formula; method; remark; n-type barrier height [eV]
titanium nitride (100) (Fm-3m)/magnesium antimonide (10-11) (P-3m1) Schottky contact, fit 2; ML-r²SCAN+rVV10 with HSE06 band edges; this method failed a lab check; 0.0